Machine-learning estimates, not calculations

According to ML-HSE06, the -2 state of substitutional Ta on the Al sublattice diffusing with a Al vacancy in α-Al2O3 has a migration barrier of 2.64 eV.
According to surrogate HSE06, interstitial Re atoms carrying total charge +3 in ZrO2 (tetragonal) has a kinetic barrier to long-range diffusion of 2.11 eV.